Estimated by a model fitted to DFT

1. wurtzite ZnO, O on Zn's site next to interstitial Zn: ML-predicted HSE06 complex binding energy, O_Zn(-2) + Zn_i(+2) → O_Zn–Zn_i(0) 4.55 eV
2. h-BN (P63/mmc), Y substituting for B next to Fe at an interstitial site: ML-HSE06 (remark: shallow levels aren't counted) energy of the +1/0 transition above the valence band top 3.3 eV
3. fluorite-type CoSi2, Te_Si with a neighbouring V_Si: ML-r2SCAN hopping barrier for long-range diffusion 2.34 eV
4. α-quartz GeO2 (P3121), N_O-Sc_Ge pair: ML-predicted HSE06 binding energy (positive if they attract) (N_O(+2) + Sc_Ge(0) → N_O–Sc_Ge(+2)) 2.21 eV